Compound & Space group & Method & in-plane electron effective mass m*ab [m_e] \\
\hline
NiCaPBr & R-3m & ML-r2SCAN+rVV10 & 0.47 \\
BiMg2AlTe2 & P3m1 & ML-r2SCAN+rVV10 & 0.130 \\
WInLuO6 & P-31c & ML-r2SCAN & 0.96 \\
BaMg2P2O8 & R-3 & ML-r2SCAN & 0.47 \\
La2O3 & P-3m1 & ML-r2SCAN & 1.27 \\
CoFeInLiF9 & P-31c & ML-r2SCAN+U & 34 \\
Tc2K4OBr10 & I4/mmm & ML-r2SCAN+rVV10 & 12.8 \\
V2Bi3BW4O23 & P63 & ML-r2SCAN & 6.5 \\
Mg2BeCl6 & P-31m & ML-r2SCAN+rVV10 & 0.47 \\
Y3(SeO3)4F & P63mc & ML-r2SCAN & 6.2 \\
AlGa2As3 & I-4m2 & ML-r2SCAN+rVV10 & 0.106 \\
Zn2PbK2F8 & R-3m & ML-r2SCAN & 0.79 \\
LaSeCl & P4/nmm & ML-r2SCAN & 0.44 \\
BiAgAsF & P4/nmm & ML-r2SCAN & 0.157 \\
Sn2Zn2CaO7 & I4/mmm & ML-r2SCAN & 0.260 \\
LaCaF5 & P-4m2 & ML-r2SCAN & 30 \\
CeBaF6 & R-3m & ML-r2SCAN & 47 \\
TlRb4Cl5 & I4/m & ML-r2SCAN+rVV10 & 1.63 \\
AlLaNa2S4 & I-4 & ML-r2SCAN+rVV10 & 1.52 \\
Ca2VO4 & I4/mmm & ML-r2SCAN+U & 2.19 \\
Ca8As3PBr4 & R-3m & ML-r2SCAN+rVV10 & 0.54 \\
AlRbSe2 & I4/mcm & ML-r2SCAN+rVV10 & 0.39 \\
OsCo2NCl5 & I4mm & ML-r2SCAN+U+rVV10 & 8.1 \\
Sr3Sc2Se9 & R-3c & ML-r2SCAN & 2.25 \\